Output of a DFT surrogate for possibly hypothetical materials (not calculations)

LaLuBi$_2$Te$_4$O$_2$ in I4mm | ML-r2SCAN | hole mass: 0.224 m_e